## Ga<sub>2</sub>TiTe<sub>5</sub> [P-3m1, trigonal]
ML-r2SCAN+rVV10 results
mass density: 5.74 g/cc

## Fr<sub>5</sub>Sc<sub>4</sub>Ga<sub>4</sub> [I4/m, tetragonal]
ML-r2SCAN results
mass density: 5.49 g/cc

## NaLaZr<sub>5</sub>SiN<sub>7</sub> [R-3m, rhombohedral]
ML-r2SCAN results
mass density: 6.44 g/cc

## Sr<sub>2</sub>In<sub>3</sub>Ge<sub>2</sub> [C2/m, monoclinic]
ML-r2SCAN results
mass density: 5.74 g/cc

## CePa<sub>3</sub>N<sub>4</sub> [P4/mmm, tetragonal]
ML-r2SCAN+rVV10 results
mass density: 12.2 g/cc

## Ba<sub>2</sub>GaSbN<sub>4</sub> [Pc, monoclinic]
ML-r2SCAN results
mass density: 6.15 g/cc

## La6Ti9As5H4N3 [P-3m1]
ML-r2SCAN results
mass density: 6.06 g/cc

## MgHgNiF<sub>6</sub> [P-31c, trigonal]
ML-r2SCAN+U results
mass density: 5.76 g/cc